Machine-learning estimates, not calculations

[surrogate HSE06] rutile SnO2 [P42/mnm], complex of a single Ti atom replacing Sn and a single Cr interstitial at nearest-neighbour separation (remark: shallow levels aren't counted): +2/+1 thermodynamic level (from VBM) = 2.41 eV
[ML-predicted HSE06] zinc-blende BAs, 1NN complex of one P atom in place of a host As atom with an extra Na atom between lattice sites: Fermi-level-dependent binding energy at mid-gap = -0.02 eV
[ML-HSE06] HfZrO4 [Pc], Sr on Hf's site next to Ti on Hf's site, an ordered alloy: binding energy (positive if they attract) (Sr_Hf(0) + Ti_Hf(0) → Sr_Hf–Ti_Hf(0)) = 0.69 eV
[surrogate HSE06] m-HfO2, complex of a single F atom replacing O and the Li_i defect at nearest-neighbour separation: binding energy (positive if they attract) (F_O(+1) + Li_i(-1) → F_O–Li_i(0)) = 0.62 eV
[estimated r2SCAN] zinc-blende ZnS, N_S bound to a nearest-neighbour S vacancy in charge state +1: migration enthalpy = 2.07 eV
[ML-predicted HSE06] rock-salt MgO, complex of the Zn_Mg substitutional defect and the Y_Mg substitutional defect at nearest-neighbour separation (remark: shallow levels aren't counted): 0/-1 charge-state transition energy above the VBM = 6.46 eV
[estimated HSE06] wurtzite AlN, substitutional cadmium on the aluminum sublattice next to cadmium replacing an aluminum atom (remark: shallow levels aren't counted): +1/0 charge-state transition energy above the VBM = 0.21 eV
[ML-predicted HSE06] bixbyite Sc2O3, Li_Sc-V_O complex (remark: shallow levels aren't counted): ε(+2/0) − E_V = 0.74 eV
[ML-predicted HSE06] bulk 2H-WS2, nearest-neighbour configuration of one Cr atom in an interstitial position and one W atom in an interstitial position: pair binding energy (Cr_i(+1) + W_i(0) → Cr_i–W_i(+1)) = 1.26 eV
[ML-HSE06] 3C-SiC, Sc-on-Si substitution and H on the C sublattice on neighbouring sites: E_B (neutral) = 2.57 eV
[surrogate r2SCAN] TiO2 [P42/mnm], interstitial Ru diffusion, rutile, charge +1: migration barrier = 1.5 eV
[surrogate HSE06] zinc-blende GaP [F-43m], complex of germanium on the gallium site and a vacant phosphorus site: Fermi-level-dependent binding energy at mid-gap = 0.81 eV
[ML-HSE06] α-quartz SiO2, Ca on the Si sublattice with an extra C atom between lattice sites as its nearest neighbour: energy gain upon Ca_Si(-1) + C_i(+1) → Ca_Si–C_i(0) = 3.75 eV
[ML-estimated HSE06] zinc-blende GaAs, F on As's site next to Mg on Ga's site (remark: shallow levels aren't counted): +1/0 level, VBM-referenced = 0.95 eV
[surrogate HSE06] cubic diamond (C), one Sn atom in place of a host C atom as a nearest neighbour of an interstitial Cl atom: binding energy (positive if they attract) (Fermi level at the conduction band's bottom) = 0.91 eV
[surrogate HSE06] α-Al2O3, complex of C occupying one O site and Nb at a site normally held by Al at nearest-neighbour separation: binding energy at E_F = the valence band's top = -3.27 eV
[ML-HSE06] silicon, nearest-neighbor pair of S substituting for Si and Cl replacing a Si atom: binding energy (attraction positive) for Cl_Si(+1) + S_Si(0) → Cl_Si–S_Si(+1) = 2.76 eV
[surrogate HSE06] beta-Si3N4, interstitial H in the first coordination shell of a single Sr atom replacing Si (remark: shallow levels aren't counted): location of ε(-1/-3) above the valence band edge = 4.94 eV
[ML-HSE06] β-Ga2O3 [C2/m], strontium in place of one gallium atom beside substitutional boron on the gallium sublattice: binding energy with pair and constituents neutral = 1.06 eV
[estimated HSE06] zinc-blende InP, S in place of one P atom beside a Li atom occupying an In site: binding energy of the neutral pair = 2 eV
[estimated HSE06 hybrid DFT] bixbyite In2O3 [Ia-3], Se on O's site next to interstitial vanadium (V, which isn't a vacancy) (remark: shallow levels aren't counted): transition level above valence band (+2/+1) = 2.21 eV
[surrogate HSE06] ZrO2, Zr-site Be with an adjacent Zr vacancy with charge -6, tetragonal: migration energy = 2.26 eV
[surrogate HSE06] In0.5Ga0.5As, with In and Ga in alternate (001) planes (the real alloy is mostly random), Fe on Ga's site next to Zn on In's site: equilibrium binding energy at the conduction band's bottom = -0.25 eV
[ML-estimated HSE06] sphalerite ZnSe, nearest-neighbor pair of the Zn vacancy and Si in place of one Zn atom: energy released by the reaction Si_Zn(+2) + v_Zn(-1) → Si_Zn–v_Zn(+1) = 1.08 eV